MgAgP (space group P6_3/mmc), missing phosphorus atom (VP) | ML-DFT-HSE06 (remark: further charges may be stable) | ε(+/0) − E_v 0.43 eV
Sm3AlO6 (space group Cmc2_1), missing aluminum atom (VAl) | ML-r²SCAN with HSE06 band edges (remark: further charges may be stable; 4f levels left out) | ε(+/0) − E_v 1.24 eV
SrWO4 (space group P21/c), interstitial W | ML-DFT-HSE06 (remark: further charges may be stable) | ε(+/0) − E_v 4.34 eV
Zn4P6N12Se (space group I-43m), selenium interstitial (Se_i) | ML-r²SCAN with HSE06 band edges (remark: further charges may be stable) | ε(+/0) − E_v 1.57 eV